Estimates for ideal, clean interfaces

ZrO2(100) (Pca2_1) covered by NbAs(001) (I4_1md) / ML-predicted r²SCAN+rVV10 (remark: this method failed a lab check: work of separation) / ideal work of separation (W_sep): 2.31 J/m^2
Ga(111) (Cmce) covered by HfH2(101) (I4/mmm) / ML-predicted r²SCAN+rVV10 / ideal work of separation (W_sep): 2.02 J/m^2